YRuSn2 (P21/m)
functional: ML-r²SCAN
R at λ = 633 nm: 47.9 %

SrRhAsZn (F-43m)
functional: ML-r²SCAN
figure of merit ρ_0λ: 15.7 ×10⁻¹⁶ Ω m²

SrCaZn2Bi4 (I4mm)
functional: ML-r2SCAN+rVV10
R at the reflectance dip: 35.4 %

BaPdAs2 (Cmcm)
functional: ML-r²SCAN
modulus of hydrostatic compression: 70 GPa

SrAgScS3 (P21/m)
functional: ML-r²SCAN
linear birefringence: 0.180

Co2Si(P2O7)2 (C2/c)
functional: ML-r2SCAN+U
largest frequency gap in the phonon band structure: 129 cm⁻¹

C7H9ClCuAl (C2/c)
functional: ML-r2SCAN+rVV10 shifted to the HSE06 gap
estimated blueshift of the absorption onset from the bandgap: 0.130 eV

Sr3Ho2Cu2PtO10 (C2/m)
functional: ML-r²SCAN
VB1–VB2 splitting in the spin channel of the VBM: 0.010 eV